Surrogate-model predictions

With surrogate r²SCAN+rVV10, we obtain for F-43m LuNiSb(110) with a Pm-3m LaPd3(110) overlayer (remark: this method failed a lab check: work of separation) an ideal work of separation of 2.98 J/m2.

Calculations on Fm-3m lithium oxide (111) with a R-3c indium fluoride (01-12) overlayer with surrogate r²SCAN+rVV10 yield an ideal work of separation of 0.49 J/m2.

With surrogate r²SCAN+rVV10, we obtain for P2_1/c lanthanum tantalate (100) with a Pm-3m TiIr3(110) overlayer (remark: this method failed a lab check: work of separation) an ideal work of separation of 1.97 J/m2.

With surrogate r²SCAN+rVV10, we obtain for P6_3/mmc ruthenium(0001) with a C2/m tantalum diarsenide (20-1) overlayer an ideal work of separation of 3.51 J/m2.

Calculations on P-3m1 BaMg2Sb2(10-11) with an I4_1/amd yttrium disilicide (101) overlayer with surrogate r²SCAN+rVV10 (remark: this method failed a lab check: work of separation) yield an ideal work of separation of 0.97 J/m2.

Calculations on F-43m DyNiSb(100) with an I-42m V3S(110) overlayer with surrogate r²SCAN+rVV10 (remark: this method failed a lab check: work of separation) yield an ideal work of separation of 2.48 J/m2.

Calculations on Fm-3m strontium fluoride (111) with a P-3m1 Hf2N2S(0001) overlayer with surrogate r²SCAN+rVV10 yield an ideal work of separation of 0.6 J/m2.

With surrogate r²SCAN+rVV10, we obtain for Fm-3m zirconia(110) with an I4/mmm OsAl2(101) overlayer an ideal work of separation of 2.11 J/m2.

With surrogate r²SCAN+rVV10, we obtain for I-42m Cu2CdGeTe4(001) with a Pm-3m TmMg(100) overlayer (remark: this method failed a lab check: work of separation) an ideal work of separation of 2.52 J/m2.

Calculations on F-43m indium phosphide (100) with a Fm-3m magnesium stannide (111) overlayer with surrogate r²SCAN+rVV10 yield an ideal work of separation of 1.13 J/m2.

Calculations on P6_3/mmc titanium aluminum carbide 312 (0001) with a Pnma iridium monosilicide (010) overlayer with surrogate r²SCAN+rVV10 yield an ideal work of separation of 5.18 J/m2.

With surrogate r²SCAN+rVV10, we obtain for Pm-3m nickel monoaluminide (111) with a Pm-3n Mo3Ga(100) overlayer an ideal work of separation of 4.39 J/m2.